According to ML-r²SCAN, Ba2TiIrO6 in R-3m, rhombohedral has an elastic shear modulus of 60 GPa.

According to ML-r²SCAN, La9Y3Ti4N4 in Pmn2_1, orthorhombic has an elastic shear modulus of 27.2 GPa.

At the ML-r²SCAN level, V7GaCo12Sb12 in R-3m shows an elastic shear modulus of 68 GPa.

According to ML-r²SCAN, KCuCO3 in Cmce, orthorhombic has an elastic shear modulus of 13.8 GPa.

At the ML-r2SCAN+D4 level, Zn2AlSbS2 in Cmc21 shows an elastic shear modulus of 31.2 GPa.

According to ML-r2SCAN+U, BiTi2O5 in P2_1/m, monoclinic has an elastic shear modulus of 46.0 GPa.

According to ML-r²SCAN, Sr2Fe4GeP3 in Amm2, orthorhombic has an elastic shear modulus of 45.8 GPa.

At the ML-r²SCAN level, FrCN in R3m shows an elastic shear modulus of 4.78 GPa.